Properties predicted by machine learning for real and hypothetical materials.

At the ML-hybrid DFT (HSE06) level, the (011) facet of HNaO4W [No. 14] (from the bulk band edges) shows an electron affinity of 2.53 eV.